Estimates for ideal, clean interfaces

Formula & Method & Remark & Work of separation [J/m²] \\
\hline
P4/nmm LaCuOS(001) on P21/c NdS2(010) & ML-estimated r2SCAN+rVV10 & - & 1.1 \\
Mo(110)/SnS$_{2}$(0001) interface & ML-estimated r2SCAN+rVV10 & this method failed a lab check: work of separation & 3 \\
Zr$_{2}$InN(0001)/ZnCN$_{2}$(110) interface & ML-estimated r2SCAN+rVV10 & this method failed a lab check: work of separation & 2.1 \\
GaPO$_{4}$(0001)/NdBO$_{3}$(100) interface & ML-estimated r2SCAN+rVV10 & - & 2 \\
PtSb(10$\bar{1}$0)/Zr$_{5}$Ge$_{3}$(10$\bar{1}$0) interface & ML-estimated r2SCAN+rVV10 & - & 2.9 \\
Co(0001)/Ta$_{3}$N$_{5}$(110) & ML-estimated r2SCAN+rVV10 & this method failed its lab check & 2.2 \\
InSb(110)/RbHoSe$_{2}$(10$\bar{1}$4) interface & ML-estimated r2SCAN+rVV10 & - & 0.4 \\
TiSi$_{2}$(010) (Cmcm)/MgTe$_{2}$O$_{5}$(001) interface & ML-estimated r2SCAN+rVV10 & this method failed a lab check: work of separation & 1.9 \\
Bi(0001)/MgBe$_{2}$N$_{2}$(0001) interface & ML-estimated r2SCAN+rVV10 & this method failed a lab check: work of separation & 0.3 \\
Pt$_{3}$Si(11$\bar{1}$)/Zn(0001) interface & ML-estimated r2SCAN+rVV10 & - & 2.5 \\
LaPb$_{3}$(100)/LaCd(100) interface & ML-estimated r2SCAN+rVV10 & - & 1.9 \\
CuRhO$_{2}$(10$\bar{1}$1)/InP(100) interface & ML-estimated r2SCAN+rVV10 & - & 2.2 \\